La1 Na3 S3 (P6₃/m), (0001) facet | ML-r2SCAN | ionization energy 4.68 eV
Au3 Rh1 Sb2 (Cmm2) | ML-r2SCAN | ρ(300 K) 41.8 μΩ-cm